## Mg2BGaSe4 (No. 121)
ML-HSE06 hybrid DFT results
estimated lowest direct energy gap with spin–orbit effects: 2.03 eV

## CsLi2PrI6 (No. 148)
ML-r2SCAN+rVV10 results
remark: 4f levels left out
estimated lowest direct energy gap with spin–orbit effects: 3.34 eV

## Tl2SiSe2Te (No. 12)
ML-r2SCAN+rVV10 results
estimated lowest direct energy gap with spin–orbit effects: 1.25 eV

## CsPaOBr4 (No. 12)
ML-HSE06 hybrid DFT results
estimated lowest direct energy gap with spin–orbit effects: 3.56 eV

## KCrHg10Br11Cl11 (No. 1)
ML-r2SCAN+rVV10 results
estimated lowest direct energy gap with spin–orbit effects: 2.06 eV

## Na3Pb2NbSe6 (C2/m)
ML-r2SCAN+rVV10 results
estimated lowest direct energy gap with spin–orbit effects: 0.47 eV

## Na6Y3Te5H5 (P-6m2)
ML-HSE06 hybrid DFT results
estimated lowest direct energy gap with spin–orbit effects: 2.52 eV

## Rb2Ba2SbAs (No. 156)
ML-HSE06 hybrid DFT results
estimated lowest direct energy gap with spin–orbit effects: 1.02 eV

## Al4AsP3 (Amm2)
ML-GW (G₀W₀@r2SCAN) results
estimated lowest direct energy gap with spin–orbit effects: 2.47 eV

## Ba5GeS6 (No. 12)
ML-r2SCAN+rVV10 results
estimated lowest direct energy gap with spin–orbit effects: 2.62 eV

## C12H14O7 (P21)
ML-HSE06 hybrid DFT results
estimated lowest direct energy gap with spin–orbit effects: 5.42 eV

## FrK2Ag3P2 (No. 166)
ML-HSE06 hybrid DFT results
estimated lowest direct energy gap with spin–orbit effects: 1.60 eV

## Al2SbP (No. 115)
ML-r2SCAN+rVV10 results
estimated lowest direct energy gap with spin–orbit effects: 0.70 eV

## SrReO4Cl (No. 2)
ML-r2SCAN meta-GGA results
estimated lowest direct energy gap with spin–orbit effects: 3.61 eV

## LaPS3 (No. 33)
ML-HSE06 hybrid DFT results
estimated lowest direct energy gap with spin–orbit effects: 2.43 eV

## NaHIBr (No. 6)
ML-HSE06 hybrid DFT results
estimated lowest direct energy gap with spin–orbit effects: 4.47 eV

## FrCl2 (C2/m)
ML-r2SCAN+rVV10 results
estimated lowest direct energy gap with spin–orbit effects: 2.97 eV

## NH4NaWSe4 (No. 1)
ML-r2SCAN+rVV10 results
estimated lowest direct energy gap with spin–orbit effects: 1.49 eV

## GdI3 (R-3)
ML-HSE06 hybrid DFT results
estimated lowest direct energy gap with spin–orbit effects: 3.30 eV

## SrErAgTeSe2 (No. 63)
ML-r2SCAN+rVV10 results
remark: 4f levels left out
estimated lowest direct energy gap with spin–orbit effects: 1.26 eV

## Ca11GaSb9 (No. 45)
ML-HSE06 hybrid DFT results
estimated lowest direct energy gap with spin–orbit effects: 1.35 eV

## Cs4CaBr6 (R-3c)
ML-HSE06 hybrid DFT results
estimated lowest direct energy gap with spin–orbit effects: 5.43 eV

## CaAg2TeSe (P3m1)
ML-HSE06 hybrid DFT results
estimated lowest direct energy gap with spin–orbit effects: 1.13 eV

## NaIn5S8 (No. 216)
ML-HSE06 hybrid DFT results
estimated lowest direct energy gap with spin–orbit effects: 1.41 eV